## a-Y$_{0.46}$Ga$_{0.4}$La$_{0.14}$O$_{1.15}$N$_{0.24}$
ML-r²SCAN results
remark: a learned potential made the glass
formation energy: -2.73 eV/atom

## HgSe [P3$_{2}$21], $\mathrm{In_{Hg}}$ defect
ML-r²SCAN+rVV10 with HSE06 band edges results
remark: further charges may be stable
transition level above valence band (+1/0): 1.40 eV

## (10-11) BaGePd$_{4}$ surface [P6/mmm]
ML-r²SCAN results
surface energy: 1.04 J/m2

## Cu$_{3}$NbSe$_{4}$(110)/MgAl$_{2}$O$_{4}$(110) interface
ML-r²SCAN+rVV10 results
remark: this method failed a lab check
work of separation: 0.89 J/m²

## FeGa$_{3}$O$_{7}$Sr [P-1]
ML-HSE06 results
estimated band gap: 4.10 eV

## Cu(111) on a VFeSb(100) substrate
ML-r²SCAN+rVV10 with HSE06 band edges results
remark: this method failed a lab check
electron barrier: 0.67 eV

## diamond(111) contacted by CaMg$_{2}$
ML-r²SCAN with HSE06 band edges results
remark: this method failed a lab check
electron barrier: 4.12 eV

## LaScO$_{3}$/LaAlO$_{3}$ interface, pseudomorphic on SrTiO$_{3}$(001)
an ML model of a dielectric-dependent hybrid+SOC results
remark: this method failed a lab check
hole barrier from the first layer into the second: 0.02 eV

## amorphous Si60B22Mg18 oxide
ML-r²SCAN results
remark: a learned potential made the glass
static dielectric constant: 4.68

## monolayer PbI$_{2}$/Au(100) interface
ML-r²SCAN+rVV10 results
unrelaxed work of separation: 0.44 J/m²

## Ni2Ge on AlGaSb2(001)
ML-r²SCAN results
interface energy: 0.79 J/m²

## Ca3C18F2 [I4/m]
ML-r²SCAN+rVV10 results
remark: without LO-TO splitting
top optical phonon: 1554 cm-1

## SrY2Ru [P4/mmm], (312) surface
ML-r²SCAN results
surface energy: 0.73 J/m2

## Cl$_{6}$RbV$_{2}$ [P-31m]
ML-HSE06 results
estimated band gap: 0.20 eV

## AuGa$_{3}$Sc$_{4}$ [P6$_{3}$mc]
ML-r²SCAN+rVV10 results
estimated band gap: 0.00 eV

## BaCr$_{2}$O$_{4}$ [Fd-3m]
ML-DD-r²SCANH results
estimated band gap: 4.20 eV

## (010) Ge$_{4}$ScTm surface [Amm2]
ML-r²SCAN results
surface energy: 1.14 J/m2

## GaIn$_{2}$La$_{6}$ [P-62m]
ML-r²SCAN results
plasma frequency: 1.85 eV

## amorphous Mg$_{0.7}$Zr$_{0.3}$O$_{0.79}$N$_{0.34}$/GaN heterojunction
ML-r²SCAN with hybrid band edges results
remark: a learned potential made the glass; this method failed a lab check
electron barrier: 0.75 eV

## C$_{17}$H$_{15}$ClO [P-1]
ML-HSE06 results
estimated band gap: 3.69 eV

## (100) HO$_{3}$Sb surface [P2$_{1}$/c]
ML-r²SCAN+rVV10 results
ionization energy: 8.40 eV

## AuCdNa$_{2}$ [R3m]
ML-r²SCAN+rVV10 results
shear modulus: 9.5 GPa

## Cd$_{4}$O$_{6}$Pt [R-3c]
ML-r²SCAN results
mean linear thermal expansion at 300 K: 9.9 ppm/K

## VNi$_{3}$(001) on a ZnGa$_{2}$O$_{4}$(110) substrate, coincidence cell 3
ML-r²SCAN+rVV10 with HSE06 band edges results
remark: this method failed a lab check
electron barrier: 0.80 eV

## AlF$_{3}$(10-14)/SiC(110) (F-43m) interface
ML-r²SCAN+rVV10 results
remark: this method failed a lab check
work of separation: 1.67 J/m²

## Al$_{4}$MgP$_{6}$Si [P2$_{1}$]
ML-r²SCAN results
energy of formation: -0.65 eV/atom

## HfPo$_{2}$ [R3], $\mathrm{Sc_{Hf}}$ defect
ML-HSE06 results
remark: further charges may be stable
transition level above valence band (0/-1): 0.00 eV

## CaHfLi$_{2}$O$_{4}$ [I-42m], at 300 kelvin
ML-r²SCAN results
isotopically pure lattice thermal conductivity: 6.2 W/(m K)

## NaSbO$_{3}$/SrZr$_{0.75}$Sn$_{0.25}$O$_{3}$ interface, pseudomorphic on Ca$_{0.5}$Pb$_{0.5}$Zr$_{0.5}$Ge$_{0.5}$O$_{3}$(001)
an ML model of a dielectric-dependent hybrid+SOC results
remark: this method failed a lab check
hole barrier from the first layer into the second: -0.23 eV

## Fm-3m ZrC(100) on P42/mnm Bi2MgO6(110)
ML-r²SCAN+rVV10 with HSE06 band edges results
remark: this method failed a lab check
electron barrier: -0.86 eV

## (01-12) Hg$_{3}$NaO$_{6}$Ta surface [R-3c], from the bulk band edges
ML-r²SCAN results
ionization energy: 6.33 eV

## (01-12) IrO$_{6}$Rh$_{3}$ surface [R3], from the bulk band edges
ML-r²SCAN results
ionization energy: 5.22 eV